Q: What does ML-r²SCAN+rVV10 give for ZrS₃(001) [P2₁/m] on top of ZrTe₂(0001) [P-3m1] (remark: this method failed a lab check)?
A: The work of separation (WoS) is 0.3 J/m2.

Task: estimate the ML-r²SCAN+rVV10 result for Pm-3m RbAu(110) on P6/mmm AlB2(10-12) (remark: this method failed a lab check).
Answer: work of separation (WoS) 1.2 J/m2

Task: estimate the ML-r²SCAN+rVV10 result for P3121 Se(10-10) on R-3c ScBO3(10-14) (remark: this method failed a lab check).
Answer: work of separation (WoS) 0.3 J/m2

Task: estimate the ML-r²SCAN+rVV10 result for Fm-3m VH2(111) on Pm-3m BaZrO3(110) (remark: this method failed a lab check).
Answer: work of separation (WoS) 1.1 J/m2

Q: What does ML-r²SCAN+rVV10 give for Mg₂Sn(111) [Fm-3m] on top of NaCl(100) [Fm-3m], coincidence cell 2 (remark: this method failed a lab check)?
A: The work of separation (WoS) is 0.3 J/m2.

Q: What does ML-r²SCAN+rVV10 give for As₂Te₃(100) [C2/m] on top of NbB(001) [Cmcm] (remark: this method failed a lab check)?
A: The work of separation (WoS) is 2.0 J/m2.

Q: What does ML-r²SCAN+rVV10 give for AgBr(110) [Fm-3m] on top of Si(100) [Fd-3m] (remark: this method failed a lab check)?
A: The work of separation (WoS) is 1.4 J/m2.

Task: estimate the ML-r²SCAN+rVV10 result for P6222 TaGe2(0001) on I-42d MgSiAs2(110) (remark: this method failed a lab check).
Answer: work of separation (WoS) 1.6 J/m2